Compound	Space group	Case	Theory	Remark	Result
Lu on Si(110), with segregated Au	-	-	ML-r2SCAN with HSE06 band edges	this method failed a lab check	Ec − EF at the interface 0.4 eV
Rh2RaO4	I41/a	O vacancy	ML-HSE06	further charges may be stable	(+1/0) defect level above the top of the valence band 0.7 eV
DyNbO4	C2/c	Dy on Nb's site	ML-HSE06	further charges may be stable; 4f levels left out	acceptor ionization energy (0/-1) 0.9 eV
C₁₄H₁₉BrO₄	No. 4	-	ML-HSE06	-	predicted energy band gap 5.1 eV
orthorhombic BaPdS₂(010) covered by HfO₂(010) [Pbca]	-	-	ML-r2SCAN+rVV10	this method failed a lab check	separation work 0.9 J/m^2
Pd2TeS3	Cc	-	ML-r2SCAN	-	directionally averaged lattice thermal conductivity κl at 300 K for a monoisotopic composition (Peierls–Boltzmann equation, r2SCAN) 4 W/(m K)
melt-quenched amorphous (Si₀.₅₁Ti₀.₄₉)O₂	-	-	ML-r2SCAN	a learned potential made the glass	εs 9
Ga₄AgPt₃Ba₂	No. 115	-	ML-r2SCAN	-	formation enthalpy -0.7 eV/atom